Machine-learning estimates, not calculations

estimated r2SCAN+rVV10 gives Sc5Ge3(0001) on Pr(0001) a work of separation of 2.1 J m⁻².
estimated r2SCAN+rVV10 gives MoSi2(101) on Li(111) a work of separation of 2.51 J m⁻².
estimated r2SCAN+rVV10 predicts that Sr(0001) on monoclinic MoO2(010) has a work of separation of 2.38 J m⁻².
estimated r2SCAN+rVV10 predicts that La2BiO2(101) on Cu3AsS4(010) (remark: this method failed a lab check: work of separation) has a work of separation of 1.43 J m⁻².
estimated r2SCAN+rVV10 gives TaP(001) on RaF2(111) (remark: this method failed a lab check: work of separation) a work of separation of 1.14 J m⁻².
estimated r2SCAN+rVV10 gives I4/m Ti5Se4(110) on P6/mmm HfB2(11-20) a work of separation of 2.12 J m⁻².
estimated r2SCAN+rVV10 predicts that GdSb(100) on LaZn(111) has a work of separation of 1.86 J m⁻².
estimated r2SCAN+rVV10 gives TaNi2(001) on Na(110) a work of separation of 1.73 J m⁻².
estimated r2SCAN+rVV10 predicts that Fm-3m PtSn2(110) on Pnma NdScO3(100) (remark: this method failed a lab check: work of separation) has a work of separation of 0.84 J m⁻².
estimated r2SCAN+rVV10 gives P21/m ZrTe3(001) on I4/mmm Pt2Si(100) a work of separation of 1.45 J m⁻².
estimated r2SCAN+rVV10 gives CoSi2(110) on NiB(111) a work of separation of 3.39 J m⁻².
estimated r2SCAN+rVV10 gives I4/mmm In(110) on R-3m RbErO2(10-14) (remark: this method failed a lab check: work of separation) a work of separation of 0.65 J m⁻².